Estimated by a model fitted to DFT

wurtzite AlN (space group P6₃mc), complex of a sodium interstitial defect and oxygen incorporated on the nitrogen sublattice; estimated HSE06; pair binding energy (energy cost of separating the pair) for (O_N-Naᵢ)•• from O_N• + Naᵢ•: -0.67 eV
CaF2 (space group Fm-3m), O on F's site next to interstitial Cl; ML-estimated HSE06; pair binding energy (energy cost of separating the pair) for (O_F-Clᵢ)× from O_F× + Clᵢ×: 1.14 eV
3C-SiC (space group F-43m), vanadium (V, which isn't a vacancy) on Si's site next to interstitial Be; ML-HSE06; pair binding energy (energy cost of separating the pair) for (vanadium_Si-Beᵢ)• from vanadium_Si′ + Beᵢ••: 2.06 eV
o-HfO₂ (space group Pca2₁), complex of a nitrogen interstitial defect and sodium incorporated on the hafnium sublattice; ML-HSE06; pair binding energy (energy cost of separating the pair) for Fermi energy at the conduction band edge: -0.19 eV
InGaZnO₄ (space group P2/m), complex of a vacant oxygen site and potassium incorporated on the zinc sublattice, chemically ordered alloy; ML-HSE06; pair binding energy (energy cost of separating the pair) for (K_Zn-Va_O)• from K_Zn′ + Va_O••: 1.47 eV
alpha-Al₂O₃, complex of phosphorus incorporated on the oxygen sublattice and phosphorus incorporated on the oxygen sublattice; surrogate HSE06; pair binding energy (energy cost of separating the pair) for Fermi energy at mid-gap: 1.58 eV
monoclinic Ga₂O₃, complex of phosphorus incorporated on the gallium sublattice and molybdenum incorporated on the gallium sublattice; ML-estimated HSE06; pair binding energy (energy cost of separating the pair) for (Mo_Ga-P_Ga)× from Mo_Ga× + P_Ga×: 0.24 eV
cubic Sc₂O₃ (space group Ia3̄), complex of tellurium incorporated on the oxygen sublattice and beryllium incorporated on the scandium sublattice; ML-HSE06; pair binding energy (energy cost of separating the pair) for neutral pair from neutral constituents: 2.84 eV